# Learned estimates of DFT results for real and hypothetical materials

Compound & Space group & Theory & Remark & Result \\
\hline
Cu2 Mg1 Se2 & P21/c & ML-r²SCAN & - & ΔE_f -0.61 eV atom⁻¹ \\
amorphous Cu oxynitride with 48% N & - & ML-r2SCAN+rVV10 & a learned potential made the glass & ΔE_form -0.12 eV atom⁻¹ \\